Sb2Te3 (R-3m), Sb vacancy (V(Sb)) diffusion, ion charge: 3, path: the easiest; ML-HSE06 on a learned potential's paths; migration energy barrier 1.2 eV
Cu4FeTiO6 (P-1), O migration by the vacancy mechanism, charge: -2, path: the easiest; ML-r2SCAN on a learned potential's paths; migration energy barrier 0.9 eV
Na6ZnO4 (P63mc), O vacancy (V(O)) diffusion, ion charge: -2, path: the easiest; ML-HSE06 on a learned potential's paths; migration energy barrier 1.1 eV
NaRu2O6 (P-31m), Na migration by the vacancy mechanism, charge: 2, path: the easiest; ML-HSE06 on a learned potential's paths; migration energy barrier 1.1 eV
Co2Cr3O12 (Pbcn), O vacancy (V(O)) diffusion, ion charge: -2, path: the easiest; ML-r2SCAN on a learned potential's paths; migration energy barrier 1.0 eV
Ca2Sn (Fm-3m), Ca vacancy (V(Ca)) diffusion, ion charge: 2, path: the easiest; ML-HSE06 on a learned potential's paths; migration energy barrier 0.5 eV
Mg3MoN4 (Pmn21), Mg(i) diffusion, ion charge: 2, path: the easiest; ML-HSE06 on a learned potential's paths; migration energy barrier 0.7 eV
InAg4B2PbS8 (Cc), In(i) diffusion, ion charge: 2, path: the easiest; ML-HSE06 on a learned potential's paths; migration energy barrier 0.5 eV
CaEuIn (Pnma), In vacancy (V(In)) diffusion, path: the easiest; ML-r2SCAN on a learned potential's paths; migration energy barrier 1.4 eV
AlGa3Ag4Te6Se2 (Pna21), Ag(i) diffusion, ion charge: 1, path: the easiest; ML-HSE06 on a learned potential's paths; migration energy barrier 0.1 eV
Ba4Mo3S7 (Fm-3m), Mo(i) diffusion, ion charge: 2, path: the easiest; ML-r2SCAN+rVV10 on a learned potential's paths; migration energy barrier 1.1 eV
Y3AlO6 (Cmc21), O vacancy (V(O)) diffusion, ion charge: -2, path: the easiest; ML-r2SCAN on a learned potential's paths; migration energy barrier 0.8 eV
C13H10Br2N2O (C2/c), C migration by the vacancy mechanism, charge: 1, path: the easiest; ML-HSE06 on a learned potential's paths; migration energy barrier 1.0 eV
Nd3Cu3Sb4 (I-43d), Nd(i) diffusion, ion charge: 3, path: the easiest; ML-r2SCAN on a learned potential's paths; migration energy barrier 1.2 eV
MoGe (P-6m2), Ge migration by the vacancy mechanism, path: the easiest; ML-r2SCAN on a learned potential's paths; migration energy barrier 0.7 eV
AgMnPaO4 (Imma), Ag vacancy (V(Ag)) diffusion, ion charge: 1, path: the easiest; ML-r2SCAN+U on a learned potential's paths; migration energy barrier 0.3 eV